Calculated results with some random noise added

We ran approximate HSE06 on a pair made of a tantalum substitutional on hafnium and a hydrogen interstitial defect in HfO<sub>2</sub> (hafnium(IV) oxide) (space group #29) and found that its E<sub>b</sub> (neutral pair from neutral constituents, energy cost of separating the pair) is 2.01 eV.
When a pair made of a chlorine substitutional on carbon and an oxygen interstitial defect in 4H-carborundum is calculated with approximate HSE06, the E<sub>CBM</sub> - E(3+/+) is 2.64 eV.
When F on O's site next to F on O's site in monoclinic ZrO2 (space group P21/c) is calculated with approximate HSE06, the E<sub>b</sub> (n-type limit, E<sub>F</sub> = E<sub>c</sub>, energy cost of separating the pair) is 0.37 eV.